Compound & Symmetry & System & Functional & Remark & Acceptor ionization energy (0/-1) [eV] \\
\hline
MgHgCd$_2$S$_4$ & No. 121 & Rh$_{\mathrm{Mg}}$ defect & ML-r2SCAN+rVV10 with HSE06 band edges & further charges may be stable & 2.1 \\
SrGa$_2$Ti$_2$O$_8$ & No. 14 & Al$_{\mathrm{Ti}}$ defect & ML-HSE06 & further charges may be stable & 1.3 \\
BaLaLiTeSe$_2$ & No. 63 & V$_{\mathrm{Ba}}$ defect & ML-r2SCAN+rVV10 with HSE06 band edges & further charges may be stable & 0.4 \\
aluminium nitride & No. 186 & Si$_{\mathrm{Al}}$ defect & ML-DD-RSH-CAM & further charges may be stable & 6.4 \\
NaAlTe2 & I-42d & Te on Na's site & ML-r2SCAN+rVV10 with HSE06 band edges & further charges may be stable & 1.3 \\
cubic pyrochlore scandium digermanate & - & Mn$_{\mathrm{Sc}}$ defect & ML-r2SCAN with HSE06 band edges & further charges may be stable & 2.8 \\
BeCdSn$_2$As$_4$ & No. 82 & N$_{\mathrm{As}}$ defect & ML-r2SCAN+rVV10 with HSE06 band edges & further charges may be stable & 0.7 \\
GeSeS & Pc & La on S's site & ML-DD-RSH-CAM & further charges may be stable & 2.1 \\